Learned estimates of DFT results for materials that may not exist:

Compound	Space group	System	Theory	Migration energy ΔEm [eV]
ZnAs₂	C2/c, no. 15	As hopping between interstitial positions, path: the easiest	ML-r2SCAN on a learned potential's paths	0.47